Estimated by a model fitted to DFT

estimated DFT-HSE06 predicts that niobium replacing germanium paired with tin replacing germanium in tetragonal germanium dioxide has an association energy for (Nb_Ge-Sn_Ge)^• from Nb_Ge^• + Sn_Ge^× (> 0 is attractive) of 0.04 eV.
ML-DFT-HSE06 predicts that phosphorus replacing oxygen paired with silicon replacing oxygen in monoclinic gallium oxide has an association energy for (P_O-Si_O)^••••••• from P_O^••• + Si_O^•••• (> 0 is attractive) of -1.94 eV.
ML-estimated DFT-HSE06 gives carbon replacing zirconium paired with a missing oxygen atom in zircon-type ZrSiO4 an association energy for (C_Zr-V_O)′ from C_Zr′ + V_O^× (> 0 is attractive) of 1.76 eV.
ML-estimated DFT-HSE06 predicts that Lu on Ce's site next to Zn on Ce's site in ceria (CeO2) [Fm-3m] has an association energy for (Lu_Ce-Zn_Ce)^• from Lu_Ce^× + Zn_Ce^• (> 0 is attractive) of 0.94 eV.
ML-DFT-HSE06 predicts that sodium replacing zinc paired with an interstitial chromium atom in wurtzite zinc oxide has an association energy for EF at the CBM (> 0 is attractive) of 0.7 eV.
estimated DFT-HSE06 gives lutetium replacing hafnium paired with sulfur replacing oxygen in ferroelectric orthorhombic hafnium oxide an association energy for (Lu_Hf-S_O)^• from Lu_Hf′ + S_O^•• (> 0 is attractive) of 0.57 eV.
ML-estimated DFT-HSE06 predicts that a substitutional nitrogen dopant paired with an interstitial cobalt atom in cubic carbon [Fd-3m] has an association energy for neutral defects (> 0 is attractive) of 2.88 eV.
ML-predicted DFT-HSE06 gives carbon replacing cadmium paired with an interstitial fluorine atom in zincblende cadmium telluride an association energy for neutral defects (> 0 is attractive) of 1.13 eV.